Approximate values from a learned model for known or invented materials.

With ML-r²SCAN+rVV10, we obtain for non-crystalline 62.6Ta₂O₅-19.5BaO-17.9ZrO₂ (mol%) (remark: a learned potential made the glass) a mass density ρm of 7.21 g/cm3. Calculations on SrRh in Cmcm, No. 63 with ML-r2SCAN yield a bare plasma frequency ωpl of 3.33 eV. With ML-r²SCAN+U and HSE06, we obtain for MnCrNbO₆ in Pbcn, No. 60 a high-frequency dielectric constant ε∞ of 6.30. Calculations on Nb on Hf's site in Hf3O3N2 in Cm with ML-HSE06 (remark: further charges may be stable) yield a (0/−) thermodynamic transition level above the valence band edge of 3.49 eV.